Estimated by a model fitted to DFT

Crystal	Space group	System	Functional	Remark	Result
4H-SiC	-	C_i–Pt_C	ML-predicted HSE06	shallow levels aren't counted	acceptor ionization energy (-/0) 2.39 eV
alpha-Al2O3	R-3c	Zr on Al's site next to interstitial Na	surrogate HSE06	shallow levels aren't counted	(2-/-) level relative to the valence band maximum 7.73 eV